Surrogate-model predictions

hexagonal NiAs(10-10)/cubic ThN(100)
functional: estimated r2SCAN+rVV10
ideal work of separation: 2.29 J/m^2

P42/mnm RuO2(100) on Fm-3m KBr(110)
functional: estimated r2SCAN+rVV10
remark: this method failed a lab check: work of separation
ideal work of separation: 0.43 J/m^2

hexagonal MgB2(0001)/B2 YbIn(110)
functional: estimated r2SCAN+rVV10
ideal work of separation: 3.48 J/m^2

Im-3m Ta(110) on R-3m Bi4Se3(0001)
functional: estimated r2SCAN+rVV10
ideal work of separation: 3.08 J/m^2

body-centered cubic W(100)/orthorhombic ScGe(111)
functional: estimated r2SCAN+rVV10
ideal work of separation: 3.77 J/m^2

orthorhombic CrB(021)/tetragonal KN3(112)
functional: estimated r2SCAN+rVV10
remark: this method failed a lab check: work of separation
ideal work of separation: 0.51 J/m^2

P63/mmc Tc(10-11) on Im-3m Nb(110)
functional: estimated r2SCAN+rVV10
ideal work of separation: 5.4 J/m^2

3C-Ag(110)/NaCl-type LiI(100)
functional: estimated r2SCAN+rVV10
remark: this method failed a lab check: work of separation
ideal work of separation: 0.51 J/m^2

Fm-3m NiO(100) on P4/nmm SrHBr(001)
functional: estimated r2SCAN+rVV10
ideal work of separation: 0.44 J/m^2

Fm-3m Co2MnGa(110) on Fm-3m Ag(111)
functional: estimated r2SCAN+rVV10
ideal work of separation: 2.63 J/m^2

tetragonal ZrS(001)/D019 Ti3Al(10-10)
functional: estimated r2SCAN+rVV10
ideal work of separation: 2.33 J/m^2

tetragonal Pd4S(100)/Fe2P-type Pd2Si(10-10)
functional: estimated r2SCAN+rVV10
ideal work of separation: 3.48 J/m^2